compound  space group  functional  result
Ag6SO6  R-3  ML-HSE06 hybrid DFT  optical permittivity ε_opt 4.77
Mg5CdS6  C2/m  ML-HSE06 hybrid DFT  optical permittivity ε_opt 5.29
K2PdBi2  P4212  ML-r2SCAN meta-GGA  high-frequency dielectric constant ε_∞ (r2SCAN) 13.1
Pb₂Te₄O₉F₂  C2/m, monoclinic  ML-HSE06 hybrid DFT  optical permittivity ε_opt 4.04
KMnN  P4/nmm  ML-r2SCAN+rVV10 and HSE06  optical permittivity ε_opt 5.51
Mg2InO4  P1  ML-HSE06 hybrid DFT  optical permittivity ε_opt 3.50
CaPr₂ZnO₅  I4/mcm, tetragonal  ML-r2SCAN meta-GGA  optical permittivity ε_opt 4.42
SrCu₃O₄  Cmmm, orthorhombic  ML-r2SCAN and HSE06  optical permittivity ε_opt 4.53
CaCu₃B₈O₁₆  P1̄, triclinic  ML-r2SCAN+U and HSE06  optical permittivity ε_opt 2.82
RbTaSi₃O₉  P6̄c2, hexagonal  ML-r2SCAN meta-GGA  optical permittivity ε_opt 2.76
FrAu₂I₃  Cmcm, orthorhombic  ML-HSE06 hybrid DFT  optical permittivity ε_opt 4.23
V2SnO4  Fd-3m  ML-HSE06 hybrid DFT  optical permittivity ε_opt 5.42
Mg₃Ga₃FeCoF₂₄  R3̄, rhombohedral  ML-r2SCAN and HSE06  optical permittivity ε_opt 2.46
Ca₂ZnGe₂OSe₆  P4̄2₁m, tetragonal  ML-r2SCAN meta-GGA  optical permittivity ε_opt 5.78
Na₇Co₂MoI₂O₁₇  P1, triclinic  ML-r2SCAN meta-GGA  optical permittivity ε_opt 3.89
Ag2MgSnS4  I-4  ML-r2SCAN and r2SCAN+rVV10  optical permittivity ε_opt 5.90
BiZrTaS₆  P312, trigonal  ML-PBE0  optical permittivity ε_opt 9.7
CaPa₂S₆  P3̄1m, trigonal  ML-r2SCAN and r2SCAN+rVV10  optical permittivity ε_opt 6.13
BHfO₂N  I2₁2₁2₁, orthorhombic  ML-r2SCAN meta-GGA  optical permittivity ε_opt 4.42
Ca5Al2As6  Pbam  ML-r2SCAN meta-GGA  optical permittivity ε_opt 9.5
Sr₂ThSi₄O₁₂  P4/nbm, tetragonal  ML-HSE06 hybrid DFT  optical permittivity ε_opt 2.87
ZnBeTe2  I-42d  ML-r2SCAN and r2SCAN+rVV10  optical permittivity ε_opt 7.37
trigonal Na₄Ti₅O₁₂  -  ML-r2SCAN meta-GGA  high-frequency dielectric constant ε_∞ (r2SCAN) 4.59
Sr2ZrMoO6  P21/c  ML-HSE06 hybrid DFT  optical permittivity ε_opt 4.84
ordered Ti₀.₈₇₅Zr₀.₁₂₅O₂  Ccc2, orthorhombic  ML-HSE06 hybrid DFT  optical permittivity ε_opt 5.62
Rb₂PuO₃  C2/m, monoclinic  ML-HSE06 hybrid DFT  optical permittivity ε_opt 3.49
Ra₉Lu₄B₈As₆O₄₂  P4̄2m, tetragonal  ML-HSE06, on the structure from r2SCAN  high-frequency dielectric constant (HSE06) 3.23
ThTi₇O₁₆  P1, triclinic  ML-r2SCAN meta-GGA  optical permittivity ε_opt 6.01
ordered Ba₀.₈₇₅Ca₀.₁₂₅TlF₅  C2/c, monoclinic  ML-HSE06 hybrid DFT  optical permittivity ε_opt 2.53
Y₂SiS₅  P2₁/c, monoclinic  ML-HSE06 hybrid DFT  optical permittivity ε_opt 6.03
Y₃ScAlCoO₉  C2, monoclinic  ML-r2SCAN meta-GGA  optical permittivity ε_opt 4.75
Cu₂MnGaBSe₅  P1, triclinic  ML-r2SCAN meta-GGA  high-frequency dielectric constant ε_∞ (r2SCAN) 8.7